Rough figures, taken from calculations and perturbed at random

Within approximate DFT-HSE06, a Cl–Sc defect pair (Cl(O)–Sc(Zr)) in m-zirconium dioxide is found to have a binding energy Eb for (Cl(O)-Sc(Zr))⁰ formed from Cl(O)⁺ + Sc(Zr)⁻ (energy cost of separating the pair) of 0.74 eV.